ML estimates for materials that may not exist (not simulated directly).

[ML-RPBE] tetragonal Zr3MnRh2 in #123, (101) face: adsorption energy of H by RPBE = -0.71 eV
[ML-r²SCAN] HoCo2Ru2B in Cmm2, (021) surface: adsorption energy of CH3 by r2SCAN = -0.16 eV
[an ML model of the study of adsorption in HSE06 (starting from r²SCAN's structures)] orthorhombic RbVSe2 in #70, (001) face: adsorption energy of S by HSE06 = 0.33 eV
[an ML model of the study of adsorption in HSE06 (starting from r²SCAN's structures)] monoclinic ordered Ge0.5Si0.5 in #4, (10-2) face: adsorption energy of O by HSE06 = -0.52 eV
[ML-RPBE] La2C3 in C2/m, (20-1) surface: adsorption energy of H by RPBE = -0.26 eV
[ML-RPBE] monoclinic La2CuAl2 in #12, (001) face: adsorption energy of N by RPBE = -1.68 eV
[ML-RPBE] rhombohedral Ag6Sn in #166, (10-17) face: adsorption energy of N by RPBE = 2.00 eV
[an ML model of the study of adsorption in HSE06+D4 (starting from r²SCAN's structures)] tetragonal HfAuZn2 in #123, (113) face: adsorption energy of C by HSE06+D4 = 1.95 eV